Surrogate-model predictions

ML-HSE06 gives Cd on Zr's site next to Ti on Zr's site in monoclinic ZrO2 (P21/c) a binding energy of the complex formed via Cd_Zr(-2) + Ti_Zr(-1) → Cd_Zr–Ti_Zr(-3) of -0.23 eV. estimated HSE06 gives a single N interstitial adjacent to N at an interstitial site in tetragonal SrTiO3 (I4/mcm) a binding energy (positive if they attract) (N_i(+2) + N_i(+2) → N_i–N_i(+4)) of 0.37 eV. surrogate HSE06 predicts that a complex of Ag in place of one Si atom and an extra, interstitial Fe atom in diamond cubic Si (Fd-3m) has a binding energy associated with Ag_Si(0) + Fe_i(0) → Ag_Si–Fe_i(0) of 1.07 eV. ML-estimated HSE06 predicts that the Sc_O substitutional defect directly beside the Fe_i defect in cubic Sc2O3 (Ia-3) has a binding energy of the neutral pair of 1.37 eV. ML-predicted HSE06 gives a Cd_Hf substitution next to titanium replacing a hafnium atom in monoclinic HfO2 a binding energy for Cd_Hf(-1) + Ti_Hf(0) → Cd_Hf–Ti_Hf(-1) of 0.3 eV. surrogate HSE06 gives F substituting for O next to In substituting for Mg in rock-salt MgO a complex binding energy, F_O(+1) + In_Mg(+1) → F_O–In_Mg(+2) of -0.64 eV. ML-HSE06 predicts that the Al_C-P_C complex in 4H-SiC (P63mc) has a binding energy (positive if they attract) (between neutral defects) of 2.15 eV. estimated HSE06 predicts that beryllium at an aluminum site next to an extra, interstitial potassium atom in α-Al2O3 (R-3c) has a binding energy of the +1 complex of 0.71 eV. surrogate HSE06 predicts that the nearest-neighbour pair of C substituting for Si and an interstitial Li atom in α-quartz SiO2 has a binding energy of the neutral pair of 1.89 eV. ML-HSE06 gives a Ca_Zr substitution paired with yttrium on the zirconium site in HfZrO4 (Pc) (an ordered alloy) a reaction energy gain for Ca_Zr(0) + Y_Zr(-1) → Ca_Zr–Y_Zr(-1) of 0.26 eV. estimated HSE06 gives Ge replacing a Ga atom next to an extra, interstitial Ga atom in wurtzite GaN a binding energy (positive if they attract) (Fermi level at the conduction band's bottom) of 0.37 eV. estimated HSE06 predicts that C on Si's site next to Y on Si's site in β-Si3N4 has a binding energy of the pair in charge state -3 of 0.24 eV. ML-predicted HSE06 gives substitutional Si on the Zn site paired with C at an interstitial site at nearest-neighbour distance in wurtzite ZnO a binding energy for all-neutral constituents of 0.37 eV. ML-predicted HSE06 predicts that a complex of Ba in place of one In atom and a C interstitial in bixbyite In2O3 (Ia-3) has a binding energy for Ba_In(-1) + C_i(+4) → Ba_In–C_i(+3) of 2.18 eV. ML-predicted HSE06 gives an extra Co atom between lattice sites in the first coordination shell of the Hf-on-Ga substitution in crystalline InGaZnO4, with Ga and Zn ordered in rows a binding energy of the neutral pair of -0.25 eV. ML-predicted HSE06 predicts that the 1NN complex of substitutional Pd on the Ge site with an interstitial Ge atom in germanium has a binding energy associated with Pd_Ge(-1) + Ge_i(0) → Pd_Ge–Ge_i(-1) of 1.66 eV.